# ML estimates for known or invented materials (not calculations)

ML-r2SCAN+D3 run on amorphous As4S69Si27 (remark: a learned potential made the glass) finished: estimated electronic band gap ignoring tail states = 2.93 eV
ML-DFT-r2SCAN run on amorphous Si0.45Mg0.29Y0.26O1.58 (remark: a learned potential made the glass) finished: estimated Eg including tail states = 4.50 eV
ML-r2SCAN+D3 run on amorphous Ge37Se21Te42 (remark: a learned potential made the glass) finished: estimated electronic band gap ignoring tail states = 1.04 eV
ML-DFT-HSE06 run on amorphous Si62La31Ta7 oxynitride with 27% N (remark: a learned potential made the glass) finished: estimated Eg including tail states = 4.24 eV
ML-DFT-HSE06 run on amorphous Ge21Si41Te38 (remark: a learned potential made the glass) finished: estimated electronic band gap ignoring tail states = 1.52 eV
ML-DFT-HSE06 run on amorphous As13Ge23Te64 (remark: a learned potential made the glass) finished: estimated electronic band gap ignoring tail states = 1.29 eV
ML-DFT-HSE06 run on amorphous As19Ge13Sb15Te53 (remark: a learned potential made the glass) finished: estimated electronic band gap ignoring tail states = 1.30 eV
ML-DFT-HSE06 run on amorphous As71Sr29 oxide (remark: a learned potential made the glass) finished: estimated Eg including tail states = 4.43 eV
ML-DFT-r2SCAN run on amorphous Si0.83Mg0.17O1.83 (remark: a learned potential made the glass) finished: estimated Eg including tail states = 4.62 eV
ML-r2SCAN+D3 run on amorphous As7Ge31Se62 (remark: a learned potential made the glass) finished: estimated electronic band gap ignoring tail states = 1.62 eV
ML-DFT-HSE06 run on amorphous Al0.52Si0.33Y0.15O1.665 (remark: a learned potential made the glass) finished: estimated Eg including tail states = 5.58 eV
ML-DFT-r2SCAN run on amorphous Si0.44Al0.42Y0.14O1.72 (remark: a learned potential made the glass) finished: estimated Eg including tail states = 4.55 eV
ML-DFT-HSE06 run on amorphous Sb75Ta15La10 oxide (remark: a learned potential made the glass) finished: estimated Eg including tail states = 3.79 eV
ML-DFT-r2SCAN run on amorphous Si0.73Sr0.22Ta0.05O1.805 (remark: a learned potential made the glass) finished: estimated Eg including tail states = 4.23 eV
ML-DFT-HSE06 run on amorphous Si29Te71 (remark: a learned potential made the glass) finished: estimated electronic band gap ignoring tail states = 1.75 eV
ML-DFT-HSE06 run on amorphous As12Ge5S53Sb15Te15 (remark: a learned potential made the glass) finished: estimated electronic band gap ignoring tail states = 2.04 eV